Estimated by a model fitted to DFT

compound  method  remark  result
SiC(111)B [F-43m]/hexagonal GaS(0001) interface  surrogate r²SCAN+rVV10  -  work per unit area to separate the interface into two free surfaces 0.48 J/m2
rhombohedral Ni₃Se₂(01-12)/rhombohedral B₆As(10-11) interface  surrogate r²SCAN+rVV10  this method failed a lab check: work of separation  work per unit area to separate the interface into two free surfaces 1.45 J/m2
tetragonal MnAl(001)/tetragonal ZnAl₂Se₄(100) interface  surrogate r²SCAN+rVV10  this method failed a lab check: work of separation  work per unit area to separate the interface into two free surfaces 1.29 J/m2
hexagonal Nb₂GaC(0001)/cubic CuI(110) interface  surrogate r²SCAN+rVV10  this method failed a lab check: work of separation  work per unit area to separate the interface into two free surfaces 1.96 J/m2
hexagonal Tm(0001)/trigonal BaMg₂Sb₂(10-11) interface  surrogate r²SCAN+rVV10  this method failed a lab check: work of separation  work per unit area to separate the interface into two free surfaces 1.29 J/m2
cubic CaSe(100)/cubic SiC₂N₄(100) interface  surrogate r²SCAN+rVV10  -  work per unit area to separate the interface into two free surfaces 0.79 J/m2
monoclinic Nb₆C₅(110)/hexagonal MnSb(10-10) interface  surrogate r²SCAN+rVV10  -  work per unit area to separate the interface into two free surfaces 2.32 J/m2
hexagonal YSi₂(10-11)/hexagonal Ti₂AlN(0001) interface  surrogate r²SCAN+rVV10  -  work per unit area to separate the interface into two free surfaces 3.59 J/m2
cubic Ag₂O(100)/cubic Li₃Sb(100) interface  surrogate r²SCAN+rVV10  -  work per unit area to separate the interface into two free surfaces 2.82 J/m2
TiN(001) deposited on In₂O₃(01−12) (corundum type)  surrogate r²SCAN+rVV10  this method failed a lab check: a work of adhesion's change between two substrates  reversible work per unit area to separate the interface into two free surfaces 2.18 J/m2
tetragonal BaWO₄(001)/cubic GaP(100) interface  surrogate r²SCAN+rVV10  -  work per unit area to separate the interface into two free surfaces 0.8 J/m2
Pb(111) deposited on anti-CdI2-structured Nb₂C(0001)  surrogate r²SCAN+rVV10  this method has passed no lab check, and failed one on pairs that react  reversible work per unit area to separate the interface into two free surfaces 2.65 J/m2
orthorhombic K₂SO₄(100)/rhombohedral InF₃(01-12) interface  surrogate r²SCAN+rVV10  -  work per unit area to separate the interface into two free surfaces 0.55 J/m2
Ti(0001) deposited on ilmenite-structured MgTiO₃(0001)  surrogate r²SCAN+rVV10  this method failed a lab check: a work of adhesion's change between two substrates  reversible work per unit area to separate the interface into two free surfaces 2.53 J/m2
cubic NbIr₃(111)/hexagonal Hf₃Al₃C₅(0001) interface  surrogate r²SCAN+rVV10  -  work per unit area to separate the interface into two free surfaces 4.49 J/m2
orthorhombic Cu₃Ge(001)/cubic Nb(100) interface  surrogate r²SCAN+rVV10  -  work per unit area to separate the interface into two free surfaces 3.61 J/m2
hexagonal WN(10-10)/cubic CaF₂(111) interface  surrogate r²SCAN+rVV10  this method failed a lab check: work of separation  work per unit area to separate the interface into two free surfaces 0.41 J/m2
hexagonal Zr₅Al₃C(10-11)/rhombohedral KPrS₂(10-14) interface  surrogate r²SCAN+rVV10  this method failed a lab check: work of separation  work per unit area to separate the interface into two free surfaces 1.28 J/m2
cubic PtP₂(100)/tetragonal AlGaAs₂(100) [zincblende (110)] interface  surrogate r²SCAN+rVV10  -  work per unit area to separate the interface into two free surfaces 1.65 J/m2
rhombohedral SrSn₂As₂(0001)/hexagonal Al₅C₃N(0001) interface  surrogate r²SCAN+rVV10  this method failed a lab check: work of separation  work per unit area to separate the interface into two free surfaces 0.38 J/m2
hexagonal ScB₂(0001)/hexagonal MgB₂(10-11) interface  surrogate r²SCAN+rVV10  -  work per unit area to separate the interface into two free surfaces 3.68 J/m2
Pt3Sn(111) on B-ended ScB2(0001) (aluminium diboride structure)  surrogate r²SCAN+rVV10  this method has passed no lab check, and failed one on pairs that react  reversible work per unit area to separate the interface into two free surfaces 3.67 J/m2
cubic Co₂MnSi(111)/cubic BAs(111)B interface  surrogate r²SCAN+rVV10  this method failed a lab check: work of separation  work per unit area to separate the interface into two free surfaces 3.21 J/m2
Rh(111) deposited on rock salt-structured MgO(001)  surrogate r²SCAN+rVV10  this method failed a lab check: a work of adhesion's change between two substrates  reversible work per unit area to separate the interface into two free surfaces 1.07 J/m2